Learned estimates of DFT results for possibly hypothetical materials.

- YSc₂InC (P4/mmm): ML-r2SCAN meta-GGA plasma energy 0.88 eV